Approximate values: calculated results with some random noise added.

With approximate HSE, the binding energy of the complex for neutral defects (positive means attraction) for a complex of a lanthanum substitutional on zirconium and a fluorine substitutional on oxygen in monoclinic zirconium(IV) oxide (P2_1/c) is about 5.0 eV.
According to approximate HSE, the binding energy of the complex for neutral defects (positive means attraction) for a complex of the carbon self-interstitial and a substitutional phosphorus dopant in cubic diamond (carbon) (remark: P_C–C_i(0) is lower with its parts further apart) equals 3.97 eV.
In the approximate HSE description of a complex of a lithium interstitial and a hafnium vacancy defect in monoclinic hafnium(IV) oxide (P2_1/c) (remark: the host may rearrange around v_Hf–Li_i(0); the host may rearrange around v_Hf(0)), the binding energy of the complex for neutral defects (positive means attraction) is about 6.1 eV.
Checked the approximate HSE binding energy of the complex for neutral defects (positive means attraction) for a selenium divacancy in 2H-tungsten(IV) selenide and got about 0.45 eV.
For a complex of a nitrogen substitutional on oxygen and a nitrogen substitutional on oxygen in rutile germanium(IV) oxide, we find the approximate HSE binding energy of the complex for neutral defects (positive means attraction) to be about -0.5 eV.
If approximate HSE is used for Mg on Ga's site next to O on N's site in wurtzite GaN (P63mc), the resulting binding energy of the complex for neutral defects (positive means attraction) is about 4.13 eV.
